# Surrogate-model predictions for materials that may not exist

crystal; symmetry; case; method; remark; result
amorphous Si58Ta27La15 oxynitride with 19% N; -; -; ML-r2SCAN; a learned potential made the glass; energy of formation -2.64 eV atom⁻¹
hexagonal CdGaAsO; P63mc, No. 186; -; ML-r²SCAN, averaged at 300 K, over all directions; -; average effective mass of holes 0.51 m_0
monoclinic Co2Cu4SiGeSe8; P21/c, No. 14; -; ML-r2SCAN; -; bulk modulus B_0 68 GPa
cubic Na8Ru4I3Cl21; Fm-3m, No. 225; -; ML-r²SCAN+rVV10; without LO-TO splitting; highest optical phonon frequency at Γ 353 cm^-1
monoclinic Cr3Bi4Te8Mo3S10; Pm, No. 6; -; ML-r²SCAN+rVV10; -; G-modulus 19.0 GPa
monoclinic Sr3Ca3Pb8S14; Pm, No. 6; -; ML-HSE06; -; predicted band gap E_g 1.91 eV
PdCu–a-HfO2 interface, with 4.5 O/nm² at the interface; -; -; ML-r2SCAN; a learned potential made the glass; unrelaxed work of adhesion 2.44 J/m2
tetragonal Ti2V2Zn; I4/mmm, No. 139; -; ML-r2SCAN; -; predicted band gap E_g 0.00 eV
rhombohedral Ca3MgMnS6; R-3c, No. 167; calculated at 300 K; ML-r²SCAN+U; -; lattice thermal conductivity κ_pure of isotopically pure material 2.48 W/m·K
monolayer Bi2Te3 on Bi(01-12); -; -; ML-r²SCAN+rVV10; -; rigid work of separation 0.35 J/m2
orthorhombic C3H10Te2N2Se2; Cmc21, No. 36; -; ML-r²SCAN+rVV10; without LO-TO splitting; highest optical phonon frequency at Γ 3521 cm^-1
monoclinic Ni8AgAu2P; P2/m, No. 10; -; ML-r2SCAN; -; Drude plasma energy ħΩ_p 3.69 eV